Machine-learning estimates (not first-principles results).

AlVSiO6 in P-31c by ML-r2SCAN+U → spin wave (SW) bandwidth W_SW 10 meV
YPd2Sc in P21/m, monoclinic by ML-DFT (r2SCAN) → reflectance at the local minimum of the reflection spectrum 38 %